Wherever a method is named below, the value is a machine-learned estimate of what it would give, not a calculation or measurement. Some random noise has been added.

With the ML-r2SCAN meta-GGA functional, the interfacial dopant segregation energy for an extra tantalum atom between lattice sites at the plane of contact between YIn and Si (111) (remark: an idealized interface) works out to -2.06 eV.
Note on selenium occupying one Si site in the interfacial region of YGa$_6$/Si (111) (remark: an idealized interface): minimum segregation energy (interface minus semiconductor interior, at the most favourable site) with ML-r2SCAN meta-GGA is about -1.8 eV.
The ML-r2SCAN meta-GGA data give the energy of segregation (dopant at the optimal interface site minus dopant in the semiconductor) for a single germanium atom replacing Si where ZrIr$_2$ (relaxed from COD 1522490) meets Si (100) (remark: an idealized interface) as about -0.04 eV.
ML-r2SCAN meta-GGA predicts the bulk-to-interface transfer energy (dopant energy at the best interface site minus that in the semiconductor) for the tungsten interstitial at the boundary between SiGe (110) and a film of LaSi$_2$ (remark: an idealized interface) to be -1.4 eV.
We consider an interstitial sodium atom at the boundary between SiGe (100) and a film of Pt$_3$Si (remark: an idealized interface), for which the ML-r2SCAN meta-GGA segregation energy (best interface site versus semiconductor bulk, negative values favour pile-up) is -1.23 eV.
Method: ML-r2SCAN meta-GGA; property: segregation energy (best interface site versus semiconductor bulk, negative values favour pile-up); structure: interstitial hydrogen at an interface site in the Rh$_2$Si (Co2Si type)/Si (110) stack (remark: an idealized interface); value: -1.38 eV.
The predicted interface segregation energy (referenced to the dopant inside the semiconductor, negative if the best interface site attracts it) for substitutional zinc where YGa meets Ge (100) (remark: an idealized interface), using ML-r2SCAN meta-GGA, is -1.31 eV.
ML-r2SCAN meta-GGA puts the segregation energy for substitutional tellurium on the Ge site placed at the Hf$_3$Si$_2$-on-Ge (111) interface (remark: an idealized interface) at -2.35 eV.
The ML-r2SCAN meta-GGA result for the energy of segregation (dopant at the optimal interface site minus dopant in the semiconductor) of the Cr (bcc)/SiGe (110) heterointerface hosting an extra niobium atom between lattice sites (remark: an idealized interface) is -2.47 eV.
Based on ML-r2SCAN meta-GGA, the segregation energy (best interface site versus semiconductor bulk, negative values favour pile-up) for Sb (arsenic type) on Si (100) with magnesium occupying one Si site at the interface (remark: an idealized interface) is estimated at about -1.8 eV.
[ML-r2SCAN meta-GGA] The interface segregation energy (referenced to the dopant inside the semiconductor, negative if the best interface site attracts it) for the ruthenium interstitial at the interface that Ge (111) forms with Ti$_2$Pd (remark: an idealized interface) is -2.3 eV.
Next is selenium occupying one Si site at the buried interface of Al (fcc)-covered Si (111) (remark: an idealized interface), where ML-r2SCAN meta-GGA puts the best-site segregation energy at -1.6 eV.
For the interface segregation energy (lowest-energy interface site minus semiconductor bulk site) for zinc occupying one Si site at the boundary between SiGe (110) and a film of ErAu (remark: an idealized interface), the ML-r2SCAN meta-GGA value is -1.3 eV.
With ML-r2SCAN meta-GGA, the segregation energy (best interface site versus semiconductor bulk, negative values favour pile-up) for one nickel atom in an interstitial position at the junction of Rh (fcc) and Si (111) (remark: an idealized interface) is -2.01 eV.
Note on the MoAl$_5$ (relaxed from COD 1522874)/Si (111) heterointerface hosting an interstitial chromium atom (remark: an idealized interface): interfacial dopant segregation energy with ML-r2SCAN meta-GGA is -2.1 eV.
Within ML-r2SCAN meta-GGA, the interface segregation energy (referenced to the dopant inside the semiconductor, negative if the best interface site attracts it) for an interface between Nb$_3$Sn and Si (100) containing chromium at an interstitial site (remark: an idealized interface) comes to -2.9 eV.
At the ML-r2SCAN meta-GGA level, the segregation energy (best interface site versus semiconductor bulk, negative values favour pile-up) for interstitial hafnium at the interface of SiGe (110) with an overlayer of Ir$_2$Si (Co2Si type) (remark: an idealized interface) is about -2.93 eV.
